Predictions of a model fitted to DFT (not calculations):

Within ML-r2SCAN+rVV10, TaB2 (0001)/ZrRh3 (111) is found to have a contact potential difference (CPD) of 0.54 eV.

PtGe2 (101)/Ti2C (100) was studied in ML-r2SCAN+rVV10, where its contact potential difference (CPD) equals 0.83 eV.

Within ML-r2SCAN+rVV10, HfTe3 (001)/hexagonal TiSi2 (10-10), lattice match 2 is found to have a contact potential difference (CPD) of 1.13 eV.

Ti2AlN (0001)/WC (11-20) was studied in ML-r2SCAN+rVV10, where its contact potential difference (CPD) equals 0.18 eV.